Estimates, from a fitted model

For each compound: ML-estimated band gap [eV]; ML-estimated thermal conductivity [W/(m K)]
LiTb0.6Dy0.4F4 = 10.1 3.41
Ca3GeSe5 = 2.3 1.22
MnCO2 = 4.3 4.37
Gd5I11 = 1.8 1.04
RbEuBr3 = 3.0 0.83
In0.85Al0.15CuS2 [I-42d] = 1.6 3.34
HfW2S8 = 1.7 2.24
Sr0.02Eu0.98O = 1.1 2.51
Al0.8Fe0.2BiSe3O9 = 2.9 1.70
EuS0.7Se0.3 = 1.8 2.56
CsNa3Pb0.85Ba0.15O4 = 2.3 1.16
Fe0.018Cu1.782S = 2.1 1.13
Sr4Si3S9Cl2 = 3.7 1.01
CrSeBr = 1.3 3.70
Cd6HgTe4I2Cl4 = 2.4 0.448
Ca2Cr0.4Fe1.6O5 = 2.0 4.47
La3AsS5H2 = 2.3 1.19
AsSn3ClO5 = 2.7 2.20
PbSe3P2S3 = 2.1 1.06
NaTi5TaAs4O23 = 3.3 2.55
Yb2O2.16S0.84 = 3.9 4.89
PrMoN3 = 1.2 6.4
Cd0.27Zn0.73Se = 2.3 3.82
AgGeTe2 = 0.49 0.94
Ba0.66La0.34FeO2.8 = 2.0 3.17
TiCo0.6Mg0.4O3 = 2.2 3.23
SrTb6In2S13 = 2.3 1.05
Cs2PdBr4Cl2 = 1.6 0.58
Ta3NiO8 = 3.5 3.84
Cs0.6Na0.4YbSe2 = 1.9 1.15
K0.1Rb0.9IO3 = 3.9 0.80
BaAg2SiTe4 = 1.3 0.52